# Surrogate-model predictions for possibly hypothetical materials

We ran ML-r2SCAN+rVV10 on amorphous Al44Zr33Si23 oxide (remark: a learned potential made the glass) and found that its formation energy per atom is -3.29 eV atom⁻¹.
We ran ML-r2SCAN+rVV10 on B–P–H glass (38 at.% B, 40 at.% P and 22 at.% H, density 2.447 g/cm³) (remark: a learned potential made the glass) and found that its formation energy per atom is 0.12 eV atom⁻¹.
We ran ML-r2SCAN+rVV10 on amorphous In50Si25Zn15Sn10 oxide (remark: a learned potential made the glass) and found that its formation energy per atom is -2.09 eV atom⁻¹.
We ran ML-r2SCAN+rVV10 on tin silicon oxide glass (Si/(Sn+Si) = 0.1) (remark: a learned potential made the glass) and found that its formation energy per atom is -1.83 eV atom⁻¹.
When glassy Co–Mo–B (67 at.% Co, 15 at.% Mo and 18 at.% B) is calculated with ML-DFT (r2SCAN) (remark: a learned potential made the glass), the formation energy per atom is 0.09 eV atom⁻¹.
We ran ML-r2SCAN+rVV10 on AlTaOx glass (Al:Ta = 80:20) (remark: a learned potential made the glass) and found that its formation energy per atom is -3.17 eV atom⁻¹.
When Ge–Sb–Te glass (29 at.% Ge, 16 at.% Sb and 55 at.% Te) is calculated with ML-r2SCAN+rVV10 (remark: a learned potential made the glass), the formation energy per atom is 0.05 eV atom⁻¹.
When amorphous Si14Se41S45 is calculated with ML-r2SCAN+rVV10 (remark: a learned potential made the glass), the formation energy per atom is -0.18 eV atom⁻¹.
We ran ML-r2SCAN+rVV10 on amorphous Zr98H2 at 2.949 g/cm³ (remark: a learned potential made the glass) and found that its formation energy per atom is 0.27 eV atom⁻¹.
When Hf-Al-Zr-Si-O-N glass (cation ratio Hf:Al:Zr:Si = 79:11:6:4, N/(N+O) = 0.33) is calculated with ML-r2SCAN+rVV10 (remark: a learned potential made the glass), the formation energy per atom is -2.95 eV atom⁻¹.
We ran ML-r2SCAN+rVV10 on amorphous Si39Ta35La26 oxide (remark: a learned potential made the glass) and found that its formation energy per atom is -3.21 eV atom⁻¹.
When amorphous Sn83Ge9Zn6In2 oxide is calculated with ML-r2SCAN+rVV10 (remark: a learned potential made the glass), the formation energy per atom is -1.72 eV atom⁻¹.
We ran ML-r2SCAN+rVV10 on In–Ge–Se glass (9 at.% In, 22 at.% Ge and 69 at.% Se) (remark: a learned potential made the glass) and found that its formation energy per atom is -0.24 eV atom⁻¹.
When Zr₀.₅₈Sr₀.₂₃Ta₀.₁₉Ox glass is calculated with ML-r2SCAN+rVV10 (remark: a learned potential made the glass), the formation energy per atom is -3.50 eV atom⁻¹.
We ran ML-DFT (r2SCAN) on glassy Zr–Ti–Co–Si (34 at.% Zr, 18 at.% Ti, 11 at.% Co and 37 at.% Si) (remark: a learned potential made the glass) and found that its formation energy per atom is -0.57 eV atom⁻¹.
We ran ML-r2SCAN+rVV10 on TaBiOx glass (Ta:Bi = 77:23) (remark: a learned potential made the glass) and found that its formation energy per atom is -2.75 eV atom⁻¹.